# Properties predicted by machine learning for possibly hypothetical materials (not simulated directly)

When Na3LiSrTeO6 (space group C2) is calculated with ML-DFT (r2SCAN), the hole mass is 8.3 m_e.

We ran ML-DFT (r2SCAN) on ZnK₆Si₂Te₁₇As₁₀ (space group R3̄m, #166) and found that its hole mass is 0.85 m_e.

When NaMgBr3 (space group P2/m) is calculated with ML-r2SCAN+rVV10, the hole mass is 2.32 m_e.

When CaTeO3 (space group Pca21) is calculated with ML-r2SCAN+rVV10, the hole mass is 2.94 m_e.

We ran ML-r2SCAN+rVV10 on Si₂RuSe₆ (space group C2/m, #12) and found that its hole mass is 1.34 m_e.

We ran ML-DFT (r2SCAN) on half-Heusler NiTmSb and found that its hole mass is 0.307 m_e.

We ran ML-DFT (r2SCAN) on AlVO₄ (space group I4̄, #82) and found that its hole mass is 6.0 m_e.

When Ti₂K₂Si₂O₉ (space group Pbcn, #60) is calculated with ML-DFT (r2SCAN), the hole mass is 6.5 m_e.